Estimates for ideal, clean interfaces

ML-estimated r²SCAN+rVV10 predicts that the InS(100)/GaAs(110) interface has an ideal work of separation of 0.78 J/m2. ML-estimated r²SCAN+rVV10 predicts that the Ta₃AlC₂(0001)/NdGaO₃(110) interface (remark: this method failed a lab check: work of separation) has an ideal work of separation of 2.59 J/m2.